RhTe₂/MoSSe monolayer (S side down) by ML-r2SCAN+rVV10 => unrelaxed work of adhesion 0.3 J/m2
NiSi₂ (110)/α-In₂Se₃ monolayer (octahedral In down) by ML-r2SCAN+rVV10 => unrelaxed work of adhesion 0.7 J/m2
Ta (110)/MoTe₂ monolayer by ML-r2SCAN+rVV10 => unrelaxed work of adhesion 1.6 J/m2
Ti₂CCl₂/MoS₂ monolayer by ML-r2SCAN+rVV10 => unrelaxed work of adhesion 0.3 J/m2
Ti₃C₂Cl₂/WSi₂N₄ monolayer by ML-r2SCAN+rVV10 => unrelaxed work of adhesion 0.3 J/m2
monolayer MoS2 on 1T-TaS2 by ML-r2SCAN+rVV10 => unrelaxed work of adhesion 0.3 J/m2
Sb (01-12)/GaTe monolayer by ML-r2SCAN+rVV10 => unrelaxed work of adhesion 0.3 J/m2
monolayer WSi2N4 on NbC(100) by ML-r2SCAN+rVV10 => unrelaxed work of adhesion 0.4 J/m2
TiSe₂/Bi₂Te₃ monolayer by ML-r2SCAN+rVV10 => unrelaxed work of adhesion 0.3 J/m2
monolayer PdS2 on IrTe2 by ML-r2SCAN+rVV10 => unrelaxed work of adhesion 0.3 J/m2
HfN (100)/MoSi₂N₄ monolayer by ML-r2SCAN+rVV10 => unrelaxed work of adhesion 0.8 J/m2
Ag (111)/PbI₂ monolayer by ML-r2SCAN+rVV10 => unrelaxed work of adhesion 0.4 J/m2